Machine-learning estimates, not calculations

We ran estimated HSE06 on a F-on-O substitution paired with a P-on-Zr substitution in monoclinic ZrHfO4 (space group Pc, no. 7) (ordered alloy phase) and found that its binding energy ((F_O-P_Zr)^{••} formed from F_O^{•} + P_Zr^{•}, positive if bound) is 0.36 eV.

When substitutional Ag paired with substitutional S in Si is calculated with estimated HSE06, the binding energy (neutral defects, positive if bound) is 2.43 eV.

When a La-on-W substitution paired with a Zr-on-W substitution in tungstenite (WS2) (space group P63/mmc, no. 194) is calculated with surrogate HSE06, the binding energy ((La_W-Zr_W)′′′ formed from La_W′ + Zr_W′′, positive if bound) is -0.73 eV.

When a Br-on-O substitution paired with K at an interstitial site in rutile SnO2 (space group P42/mnm, no. 136) is calculated with ML-predicted HSE06, the binding energy ((Br_O-K_i)^{••} formed from Br_O^{•} + K_i^{•}, positive if bound) is -0.26 eV.